Within ML-r2SCAN+rVV10, ThOS(001) (P4/nmm)/Ba₂OTe(001) (P4/nmm) (remark: this method failed a lab check) is found to have an interfacial work of separation of 0.40 J m-2.